Estimated by a model fitted to DFT

formula	space group	case	functional	remark	result
α-GaN	-	complex of a F atom occupying a N site and interstitial Ni	ML-estimated HSE06	shallow levels aren't counted	thermodynamic +3/+2 level above the valence band 0.38 eV
polar orthorhombic HfO2	Pca21	P on the O site next to interstitial O	ML-estimated HSE06	shallow levels aren't counted	ε(+5/+3) referenced to the valence band edge 1.72 eV